Neural-network predictions for real and hypothetical materials (not first-principles results):

Task: estimate the ML-r²SCAN+rVV10 result for the (20-1) surface of Ba6Ca4Mg2As6Se3 (C2/c).
Answer: valence band maximum below the vacuum level 3.29 eV

Task: estimate the ML-r²SCAN+rVV10 result for the (011) surface of monoclinic NaAuHfO3 (P2_1/c).
Answer: valence band maximum below the vacuum level 4.84 eV

Task: estimate the ML-DFT-r2SCAN result for the (111) surface of tetragonal Mg2Be8C5 (I4/mmm).
Answer: valence band maximum below the vacuum level 3.31 eV

Q: What does ML-DFT-r2SCAN give for the (100) surface of cubic Sn3As4 (P-43m)?
A: The valence band maximum below the vacuum level is 5.06 eV.

Q: What does ML-DFT-r2SCAN give for the (111) surface of Mg6ZrO8 (Fm-3m)?
A: The valence band maximum below the vacuum level is 4.73 eV.

Task: estimate the ML-r²SCAN+rVV10 result for the (101) surface of monoclinic Be2Pb2AsP3 (C2).
Answer: valence band maximum below the vacuum level 4.97 eV

Q: What does ML-r²SCAN+rVV10 give for the (010) surface of orthorhombic Te2SO7 (Pmn2_1)?
A: The valence band maximum below the vacuum level is 8.50 eV.

Task: estimate the ML-DFT-r2SCAN result for the (201) surface of tetragonal HfGe10Mo3O18 (P4_2/n).
Answer: valence band maximum below the vacuum level 4.93 eV